Wherever a method is named below, the value is a machine-learned estimate of what it would give, not a calculation or measurement. Some random noise has been added.

When Au3Zn on Si(111) with a single titanium interstitial at the interface (remark: an idealized interface) is treated with ML-r2SCAN meta-GGA, the interface segregation energy (referenced to the dopant inside the semiconductor, negative if the best interface site attracts it) is -1.03 eV.
With exchange and correlation described by ML-HSE06 hybrid DFT, the Eb (positive if bound) for neutral pair from neutral constituents for Pt on Si's site next to Ru on Si's site in zinc-blende SiGe (F-43m, an ordered alloy) is 0.57 eV.
For the pairing energy (neutral pair from neutral constituents, positive if bound) of a complex of a substitutional palladium impurity at the hafnium site and a substitutional barium impurity at the hafnium site in ordered Hf₀.₅Zr₀.₅O₂ (Pc, ordered alloy), ML-HSE06 hybrid DFT yields 0.8 eV.
Question: For a defect pair of a palladium-for-titanium substitution and an oxygen self-interstitial (Pd_{Ti}–O_{i}) in rutile (O2Ti), what is the binding energy (positive if they attract) (between neutral defects) in ML-HSE06 hybrid DFT? Answer: 0.4 eV.
ML-HSE06 hybrid DFT predicts the association energy for neutral defects (> 0 is attractive) for a complex of a Pt interstitial and W at the Zr position (Pt_{i}–W_{Zr}) in baddeleyite (zirconium(IV) oxide) to be 3.2 eV.
ML-HSE06 hybrid DFT puts the binding energy (positive if they attract) (between neutral defects) for the vacancy–W complex (Va_Ti–W_Ti) in antiferrodistortive SrTiO3 at 2.88 eV.
In the case of interstitial niobium at the interface of Ge(100) with an overlayer of alpha-FeSi2 (remark: an idealized interface), the segregation energy from ML-r2SCAN meta-GGA is -3.7 eV.
Note on an In–W defect pair (In_Ge–W_Ge) in diamond-cubic Ge: binding energy Eb (neutral pair from neutral constituents, energy released on pairing) with ML-HSE06 hybrid DFT is 0.08 eV.
